Crystal; Symmetry; Case; Theory; Remark; Result
Ir(111) on LiYF4(101) (scheelite structure); -; -; ML-r2SCAN+rVV10 with HSE06 band edges; -; ΦBn 5.00 eV
TaSiBOx glass (Ta:Si:B = 42:34:24); -; -; ML-r2SCAN with HSE06's shift; "a learned potential made the glass; this method failed a lab check"; predicted Tauc gap 5.10 eV
Ba4MgSi5; P2_1/m, #11; -; ML-r2SCAN; -; predicted band gap Eg 0.00 eV
NH4ZnF3; P-4m2; H vacancy; ML-DD-RSH-CAM; further charges may be stable; ε(1-/0) − Ev 4.55 eV
LiNd(OH)4; Pbca; -; ML-r2SCAN; -; average electron effective mass 0.58 mₑ
Mg2Al; Cmcm, #63; (001) face; ML-r2SCAN; -; workfunction 3.87 eV
film of hexagonal WC(11-20) on D0a Cu3Al(100); -; -; ML-r2SCAN+rVV10; this method failed a lab check; work per unit area to separate the interface into two free surfaces 3.58 J/m2
face-centered cubic Al(111)/PbO2(101) [P4_2/nmc] interface, lattice match 2; -; -; ML-r2SCAN+rVV10 with HSE06 band edges; this method failed a lab check; ΦBn -0.91 eV
CsHgAuSe2; Cmme, #67; -; ML-r2SCAN+rVV10; -; shear modulus 8.7 GPa
Ti5SiPd3Ru3; R-3m, #166; -; ML-r2SCAN; -; shear modulus 64 GPa
single-layer MoSi2N4 on a Bi(01-12) electrode; -; -; ML-r2SCAN+rVV10 with HSE06 band edges; this method failed a lab check; ΦBn 0.38 eV
single-layer MoSe2 on a Ti(0001) electrode; -; -; ML-r2SCAN+rVV10; -; energy per unit area to separate the interface into unrelaxed slabs 1.97 J/m2
LiVMoO6; C2/m, #12; -; ML-r2SCAN; -; Tr(κL)/3 of the isotopically pure material at room temperature (BTE, r2SCAN functional) 1.89 W/m-K
Hf-Ca-O-N glass (cation ratio Hf:Ca = 51:49, N/(N+O) = 0.24); -; -; ML-r2SCAN with HSE06's shift; "a learned potential made the glass; this method failed a lab check"; predicted Tauc gap 3.82 eV
YSc0.5Al0.5O3/Sr0.5Ba0.5GeO3 heterojunction grown on KTa0.25Nb0.75O3(001); -; -; an ML model of a dielectric-dependent hybrid + spin-orbit coupling; this method failed a lab check; CBO (second layer − the first layer) -4.04 eV
Al0.625In0.375Sb/MgS0.0625Se0.4375Te0.5 heterojunction grown on InP(110); -; -; ML-HSE06 + spin-orbit coupling; this method failed a lab check; VBO (first layer − the second layer) 1.84 eV
AlZrN2; P4/mmm, #123; -; ML-PBEsol; -; room-temperature resistivity 15.3 μΩ cm
Si-B-Sc-O-N glass (cation ratio Si:B:Sc = 62:31:7, N/(N+O) = 0.24); -; -; ML-r2SCAN with HSE06's shift; "a learned potential made the glass; this method failed a lab check"; predicted Tauc gap 5.23 eV
Bi2MgTiO6; P2_1/c, #14; -; ML-r2SCAN; -; predicted band gap Eg 2.65 eV
V7Zn5Ga2; C2/m; -; ML-r2SCAN; without LO-TO splitting; ω_max(Γ) 298 1/cm
K0.5Na0.5NbO3/KTa0.75Nb0.25O3 on KTa0.25Nb0.75O3(001); -; -; an ML model of a dielectric-dependent hybrid + spin-orbit coupling; this method failed a lab check; VBO (first layer − the second layer) 0.17 eV
BaB4S7; Pmn21; at 300 K; ML-r2SCAN; -; lattice thermal conductivity κ_pure of isotopically pure material 6.3 W/m-K
ZnCdSnAs2P2; Cc, #9; phosphorus vacancy defect, growth conditions giving the lowest defect formation energy; ML-r2SCAN+rVV10 with HSE06 band edges; further charges may be stable; ΔHf (EF = E_VBM + Eg/2) 1.48 eV
Rb2Li6AlFeAg2O8; P-6; -; ML-r2SCAN+U; -; shear modulus 36.0 GPa